Machine-learning estimates, not calculations

crystal	method	remark	result
Mg(0001)/GaN(112̄0) interface	ML-r²SCAN+rVV10	this method failed its lab check	interfacial cleavage energy 1.5 J/m²
P4mm BaTiO3(100) on R-3m Sr2NI(11-20)	ML-r²SCAN+rVV10	-	work of separation (WoS) 1.5 J/m²